formula & symmetry & case & functional & remark & result \\
\hline
LaTaO4 & I41/a & Ta on La's site & ML-hybrid DFT (HSE06) & further charges may be stable & charge-state transition level (-/0) referenced to the VBM 5.58 eV \\
monoclinic ZrSc$_3$N$_2$(001) surface & C2/m & - & ML-DFT (r2SCAN) & - & work function Φ 3.93 eV \\
Fe$_{46}$Ta$_{15}$B$_{39}$ metallic glass & - & - & ML-DFT (r2SCAN) & a learned potential made the glass & mass density ρ$_m$ 9.38 g cm⁻³ \\
Pnma CaSc2O4(001) on P-4m2 AlGaAs2(001) [zincblende (100)] & - & - & ML-r2SCAN+rVV10 with HSE06 band edges & - & valence band offset of CaSc$_2$O$_4$ with respect to AlGaAs$_2$ -3.05 eV \\
AuCu3-type TmIn$_3$(110)/rhombohedral Sb$_2$TeSe$_2$(0001) contact & - & - & ML-r2SCAN+rVV10 with HSE06 band edges & this method failed a lab check; 4f levels left out & n-type Schottky barrier height -0.30 eV \\
Hf/SiGe(100) Schottky junction & - & - & ML-r2SCAN with HSE06 band edges & this method failed a lab check & n-type Schottky barrier height 0.43 eV \\
monoclinic RuMg$_2$O$_4$ & C2/m & - & ML-DFT (r2SCAN) & - & total (electronic + ionic) dielectric constant 11.9 \\
tetragonal Nb$_2$Ba$_4$RaO$_9$ & I4mm & - & ML-DFT (r2SCAN) & - & estimated energy band gap 0.00 eV \\
cubic SnF & Fm$\bar{3}$m & - & ML-DFT-PBEsol & - & electron-phonon resistivity at 300 K 30.8 uOhm cm \\
tetragonal In$_5$Y$_3$Ge$_2$S$_8$ & I$\bar{4}$2d & - & ML-r2SCAN+rVV10 & - & κ$_L$ (avg., isotopically pure, 300 K, r2SCAN-BTE) 0.78 W m⁻¹ K⁻¹ \\
tetragonal CuPdTiHf(001) surface & P4mm & - & ML-DFT (r2SCAN) & - & work function Φ 4.58 eV \\
monoclinic Np$_2$KCs$_3$Te$_6$ & C2/m & tellurium vacancy (V$_{\mathrm{Te}}$) & ML-r2SCAN+rVV10 with HSE06 band edges & further charges may be stable & charge-state transition level (0/+) referenced to the VBM 1.23 eV \\
monoclinic AlIn$_3$N$_4$ & Cm & Al–In antisite pair, charge: 0 & ML-DFT (r2SCAN) & - & formation energy of a pair of neighbouring anti-site defects -0.47 eV \\
Fe3Si on InAlAs2(110) & - & - & ML-DFT (r2SCAN) & - & interfacial energy γ 2.10 J m⁻² \\
a-(SiO$_2$)$_{0.6}$(ZnO)$_{0.15}$(WO$_3$)$_{0.14}$(ZrO$_2$)$_{0.11}$ & - & - & ML-DFT (r2SCAN) & a learned potential made the glass & static relative permittivity ε$_r$ 6.40 \\
face-centered cubic Ag(110)/orthorhombic GeAsSe(001) contact & - & - & ML-r2SCAN+rVV10 with HSE06 band edges & this method failed a lab check & n-type Schottky barrier height 0.63 eV \\